Predictions of a model fitted to DFT for materials that may not exist (not calculations)

ML-r2SCAN meta-GGA predicts that amorphous Co81Zr12Si7 (remark: a learned potential made the glass) has a formation energy per atom (E_form) of -0.05 eV per atom. ML-r2SCAN+rVV10 predicts that a-S-Se (47 at.% Se, balance S) (remark: a learned potential made the glass) has a formation energy per atom (E_form) of 0.10 eV per atom. ML-r2SCAN meta-GGA gives amorphous Zr48Mo25Ni15B12 (remark: a learned potential made the glass) a formation energy per atom (E_form) of -0.08 eV per atom. ML-r2SCAN+rVV10 predicts that amorphous zirconium magnesium oxide (Zr0.75Mg0.25O1.75) (remark: a learned potential made the glass) has a formation energy per atom (E_form) of -3.53 eV per atom. ML-r2SCAN+rVV10 predicts that amorphous tantalum niobium germanium hafnium oxide (Ta0.34Nb0.31Ge0.23Hf0.12O2.325) (remark: a learned potential made the glass) has a formation energy per atom (E_form) of -2.76 eV per atom. ML-r2SCAN+rVV10 predicts that amorphous germanium lutetium titanium oxide (Ge0.45Lu0.4Ti0.15O1.8) (remark: a learned potential made the glass) has a formation energy per atom (E_form) of -2.76 eV per atom. ML-r2SCAN+rVV10 gives amorphous zinc aluminum germanium gallium oxide (Zn0.52Al0.26Ge0.14Ga0.08O1.31) (remark: a learned potential made the glass) a formation energy per atom (E_form) of -2.10 eV per atom. ML-r2SCAN meta-GGA gives amorphous W47Ir48Ta5 (remark: a learned potential made the glass) a formation energy per atom (E_form) of 0.01 eV per atom. ML-r2SCAN meta-GGA predicts that Co-B-Ga-C metallic glass (17 at.% B, 5 at.% Ga and 3 at.% C, balance Co) (remark: a learned potential made the glass) has a formation energy per atom (E_form) of 0.06 eV per atom. ML-r2SCAN+rVV10 gives a-S-Ge-Se (39 at.% Ge and 18 at.% Se, balance S) (remark: a learned potential made the glass) a formation energy per atom (E_form) of -0.23 eV per atom. ML-r2SCAN+rVV10 gives amorphous aluminum titanium silicon oxide (Al0.6Ti0.34Si0.06O1.7) (remark: a learned potential made the glass) a formation energy per atom (E_form) of -3.23 eV per atom. ML-r2SCAN+rVV10 predicts that a-Te-B-O (cation ratio Te:B = 84:16) (remark: a learned potential made the glass) has a formation energy per atom (E_form) of -1.25 eV per atom. ML-r2SCAN+rVV10 gives a-SiMgON (29.4 at.% Si, 8.8 at.% Mg, 50 at.% O and 11.7 at.% N) (remark: a learned potential made the glass) a formation energy per atom (E_form) of -2.56 eV per atom. ML-r2SCAN+rVV10 predicts that a-Se-Ge-As-In (32 at.% Ge, 23 at.% As and 12 at.% In, balance Se) (remark: a learned potential made the glass) has a formation energy per atom (E_form) of -0.13 eV per atom. ML-r2SCAN+rVV10 predicts that amorphous Y50Si50 oxide (remark: a learned potential made the glass) has a formation energy per atom (E_form) of -3.44 eV per atom. ML-r2SCAN+rVV10 predicts that a-Te-Sb-S (30 at.% Sb and 29 at.% S, balance Te) (remark: a learned potential made the glass) has a formation energy per atom (E_form) of -0.06 eV per atom.